Machine-learning estimates, not calculations

According to surrogate HSE, the Li-Mg pair (Li_In–Mg_In) in InGaZnO4 [P2/m, no. 10] (alloy with ordered site occupancy) has a binding energy of the complex (Fermi level at the conduction band minimum, energy released on pairing) of -0.73 eV. According to ML-HSE, the Mg-O pair (Mg_Ga–O_P) in zinc-blende GaP has a binding energy of the complex (Fermi level in the middle of the gap, energy released on pairing) of 1.37 eV.